Surrogate-model predictions

Formula; Case; Functional; Result
In0.5Ga0.5As, with In and Ga in alternate (001) planes (the real alloy is mostly random); complex of rhenium in place of one indium atom and a vacant indium site; estimated HSE06; complex binding energy for total charge 0 0.85 eV
monoclinic ZrO2; extra F atom between lattice sites and Ba occupying one Zr site on neighbouring sites; ML-predicted HSE06; complex binding energy for total charge -3 0.47 eV
hexagonal La2O3; As on the La sublattice as a nearest neighbour of one F atom in place of a host O atom; estimated HSE06; binding energy of the neutral pair 1.27 eV
GaN; Ti in interstitial configuration with charge +1, wurtzite; ML-estimated r2SCAN; migration barrier 1.7 eV